Estimated by a model fitted to DFT

Q: What does estimated r2SCAN+rVV10 give for tetragonal NbBO4 (100) on a rhombohedral RbNdO2 (0001) substrate?
A: The work of separation is 0.6 J/m2.

Q: What does estimated r2SCAN+rVV10 give for R-3m CdCl2(0001) on R-3m RbSmO2(10-11)?
A: The work of separation is 0.27 J/m2.

Q: What does estimated r2SCAN+rVV10 give for tetragonal V5Si3 (100) on a cubic V3Si (100) substrate?
A: The work of separation is 5.09 J/m2.

Task: estimate the estimated r2SCAN+rVV10 result for Fm-3m Pd(111) on P6/mmm Li3N(11-20) (remark: this method failed a lab check: work of separation).
Answer: work of separation 2.51 J/m2

Q: What does estimated r2SCAN+rVV10 give for cubic PrMg (111) on a cubic HfIr3 (100) substrate?
A: The work of separation is 4.23 J/m2.

Task: estimate the estimated r2SCAN+rVV10 result for hexagonal NbB2 (0001) on a cubic TaN (100) substrate.
Answer: work of separation 3.64 J/m2

Task: estimate the estimated r2SCAN+rVV10 result for cubic Y2C3 (100) on a tetragonal Ba2ZrO4 (001) substrate (remark: this method failed a lab check: work of separation).
Answer: work of separation 1.01 J/m2

Task: estimate the estimated r2SCAN+rVV10 result for cubic TiN (100) on a cubic TiPtSn (100) substrate (remark: this method failed a lab check: work of separation).
Answer: work of separation 1.67 J/m2

Q: What does estimated r2SCAN+rVV10 give for cubic YIr2 (110) on a cubic YH2 (110) substrate?
A: The work of separation is 3.13 J/m2.

Q: What does estimated r2SCAN+rVV10 give for cubic AlP (111)B on a cubic CdF2 (111) substrate?
A: The work of separation is 1.85 J/m2.

Q: What does estimated r2SCAN+rVV10 give for I41md NbAs(001) on Fm-3m NaH(100) (remark: this method failed a lab check: work of separation)?
A: The work of separation is 2.15 J/m2.

Task: estimate the estimated r2SCAN+rVV10 result for hexagonal Tc (0001) on a tetragonal LaCuOSe (101) substrate (remark: this method failed a lab check: work of separation).
Answer: work of separation 2 J/m2

Q: What does estimated r2SCAN+rVV10 give for cubic MgCu2 (111) on a cubic NiSi2 (111) substrate?
A: The work of separation is 2.79 J/m2.

Q: What does estimated r2SCAN+rVV10 give for I41/amd Sn(100) on R-3m RbSmO2(10-14) (remark: this method failed a lab check: work of separation)?
A: The work of separation is 0.63 J/m2.

Q: What does estimated r2SCAN+rVV10 give for tetragonal NbIr (100) on a rhombohedral BiI3 (0001) substrate (remark: this method failed a lab check: work of separation)?
A: The work of separation is 1.25 J/m2.

Task: estimate the estimated r2SCAN+rVV10 result for orthorhombic V3B4 (001) on an orthorhombic IrGe (001) substrate.
Answer: work of separation 4.3 J/m2

Task: estimate the estimated r2SCAN+rVV10 result for monoclinic MoO2 (100) on a cubic Ni (111) substrate.
Answer: work of separation 2 J/m2

Task: estimate the estimated r2SCAN+rVV10 result for cubic PdCu3 (100) on a cubic Cs2TeBr6 (100) substrate (remark: this method failed a lab check: work of separation).
Answer: work of separation 0.36 J/m2

Q: What does estimated r2SCAN+rVV10 give for hexagonal CoSn (0001) on a tetragonal TaNi2 (001) substrate?
A: The work of separation is 4.08 J/m2.

Q: What does estimated r2SCAN+rVV10 give for trigonal TiSe2 (0001) on a tetragonal Mo5Si3 (101) substrate?
A: The work of separation is 1.77 J/m2.

Task: estimate the estimated r2SCAN+rVV10 result for hexagonal NbSi2 (0001) on a cubic Na (100) substrate.
Answer: work of separation 1.1 J/m2

Q: What does estimated r2SCAN+rVV10 give for cubic Mo (111) on a trigonal ZrS2 (0001) substrate (remark: this method failed a lab check: work of separation)?
A: The work of separation is 1.99 J/m2.

Q: What does estimated r2SCAN+rVV10 give for cubic NdZn (100) on a rhombohedral LaAlO3 (10-14) substrate (remark: this method failed a lab check: work of separation)?
A: The work of separation is 1.68 J/m2.

Q: What does estimated r2SCAN+rVV10 give for hexagonal ScB2 (10-11) on an orthorhombic TaB (001) substrate?
A: The work of separation is 6.57 J/m2.

Q: What does estimated r2SCAN+rVV10 give for PbF2 (110) covered by Re (0001) (remark: this method failed a lab check: a work of adhesion's change between two substrates)?
A: The work of separation is 0.92 J/m2.

Task: estimate the estimated r2SCAN+rVV10 result for orthorhombic Pt2Ge3 (100) on a rhombohedral RbHoS2 (11-20) substrate (remark: this method failed a lab check: work of separation).
Answer: work of separation 1.22 J/m2

Task: estimate the estimated r2SCAN+rVV10 result for SrSnO3 (001) covered by NiAl (110) (remark: this method failed a lab check: a work of adhesion's change between two substrates).
Answer: work of separation 2.07 J/m2

Task: estimate the estimated r2SCAN+rVV10 result for cubic KF (100) on a cubic PbSe (100) substrate.
Answer: work of separation 0.26 J/m2

Task: estimate the estimated r2SCAN+rVV10 result for rhombohedral Ca2PI (0001) on a tetragonal Bi2O2Se (103) substrate.
Answer: work of separation 0.22 J/m2

Q: What does estimated r2SCAN+rVV10 give for hexagonal Nb3Se4 (11-20) on an orthorhombic KCuO2 (010) substrate (remark: this method failed a lab check: work of separation)?
A: The work of separation is 0.25 J/m2.

Task: estimate the estimated r2SCAN+rVV10 result for hexagonal Sc5Si3 (10-10) on a tetragonal Gd2BiO2 (103) substrate.
Answer: work of separation 2.36 J/m2

Task: estimate the estimated r2SCAN+rVV10 result for I41/amd Sn(110) on R-3m RbTbSe2(11-20) (remark: this method failed a lab check: work of separation).
Answer: work of separation 0.57 J/m2